Estimates, from a fitted model

Columns: ML-estimated C44 [GPa]; ML-estimated atomic volume [Å³ per atom]; ML-estimated ΔH_f [eV per atom]; ML-estimated highest zone-center phonon frequency [cm⁻¹]; ML-estimated characteristic Debye temperature [kelvins]
Al0.8Co6.32Nb0.352W0.528 | 130 11.80 -0.12 340 433
Ni₀.₂₄S₂.₇₆O₄ | 10 16.47 -1.09 1100 272
FeTi0.9Nb0.1O3 | 61 10.46 -2.54 710 546
ordered Cs₀.₅Rb₀.₅Cl | 5.6 35.8 -2.27 130 165
Zn₀.₈Sn₀.₂Au | 33 16.83 -0.20 160 167
V₀.₂₈₂₉Fe₀.₆₆₀₁O | 57 10.33 -1.86 560 465
Au0.95Ga0.05 | 30 16.81 0.00 160 151
Sn₀.₃Co₀.₇O | 41 12.31 -1.32 600 345